Estimated by a model fitted to DFT

Q: What does ML-predicted r2SCAN+rVV10 give for NbAu$_{2}$(11$\bar{2}$0) with a Cr$_{3}$C$_{2}$(001) overlayer?
A: The interfacial work of separation is 4.6 J/m^2.

Task: estimate the ML-predicted r2SCAN+rVV10 result for the interface between CuZn(110) and Zr-ended orthorhombic perovskite-structured SrZrO$_{3}$(101) (remark: this method failed a lab check: a work of adhesion's change between two substrates).
Answer: interfacial work of separation 1.1 J/m^2

Q: What does ML-predicted r2SCAN+rVV10 give for Ru$_{5}$Si$_{3}$(010) with a VN(100) overlayer?
A: The interfacial work of separation is 2 J/m^2.

Q: What does ML-predicted r2SCAN+rVV10 give for YZn(111) with an YPd$_{3}$(111) overlayer?
A: The interfacial work of separation is 2.7 J/m^2.

Q: What does ML-predicted r2SCAN+rVV10 give for Bi$_{2}$Se$_{3}$(0001) with a Zr$_{2}$Si(211) overlayer (remark: this method failed a lab check: work of separation)?
A: The interfacial work of separation is 1.8 J/m^2.

Task: estimate the ML-predicted r2SCAN+rVV10 result for rhombohedral Al$_{2}$O$_{3}$(01$\bar{1}$2) with a SmRh(110) overlayer (remark: this method failed a lab check: work of separation).
Answer: interfacial work of separation 1.9 J/m^2

Q: What does ML-predicted r2SCAN+rVV10 give for BaNbO$_{3}$(100) with a Mo(100) overlayer?
A: The interfacial work of separation is 2.9 J/m^2.

Q: What does ML-predicted r2SCAN+rVV10 give for CaO(100) with a HoRh(111) overlayer (remark: this method failed a lab check: work of separation)?
A: The interfacial work of separation is 1.2 J/m^2.

Task: estimate the ML-predicted r2SCAN+rVV10 result for RhSi(111) with an Ag(111) overlayer.
Answer: interfacial work of separation 2.4 J/m^2

Task: estimate the ML-predicted r2SCAN+rVV10 result for InGaSb$_{2}$(100) [zincblende (110)] with a ZrGeTe$_{4}$(010) overlayer.
Answer: interfacial work of separation 0.2 J/m^2

Q: What does ML-predicted r2SCAN+rVV10 give for MnPd(001) with a Zr$_{2}$InN(0001) overlayer?
A: The interfacial work of separation is 3.6 J/m^2.

Task: estimate the ML-predicted r2SCAN+rVV10 result for TaP(101) with an Ag(111) overlayer.
Answer: interfacial work of separation 2.1 J/m^2

Task: estimate the ML-predicted r2SCAN+rVV10 result for Y$_{3}$TaO$_{7}$(010) with a LuPd(100) overlayer (remark: this method failed a lab check: work of separation).
Answer: interfacial work of separation 1.5 J/m^2

Q: What does ML-predicted r2SCAN+rVV10 give for Lu$_{2}$O$_{3}$(100) with a CsHgF$_{3}$(100) overlayer?
A: The interfacial work of separation is 2.3 J/m^2.

Q: What does ML-predicted r2SCAN+rVV10 give for LaTaO$_{4}$(100) with a HgPo(110) overlayer (remark: this method failed a lab check: work of separation)?
A: The interfacial work of separation is 0.4 J/m^2.

Q: What does ML-predicted r2SCAN+rVV10 give for P4/nmm TaMoN(001) on C2/m NbSb2(001)?
A: The interfacial work of separation is 2 J/m^2.